* ScGe (001)/Au2O3 (010) interface, fit 3: ML-r²SCAN+rVV10 (remark: this method failed a lab check) W_sep 5.23 J m⁻²
* Y3Al5O12 (110)/InGaP2 (112) [zincblende (110)] interface: ML-r²SCAN+rVV10 (remark: this method failed a lab check) W_sep 1.30 J m⁻²
* GaAs (100)/HfS2 (0001) interface: ML-r²SCAN+rVV10 (remark: this method failed a lab check) W_sep 0.37 J m⁻²
* PtSe2 (0001)/ZnSiO3 (100) interface: ML-r²SCAN+rVV10 (remark: this method failed a lab check) W_sep 0.55 J m⁻²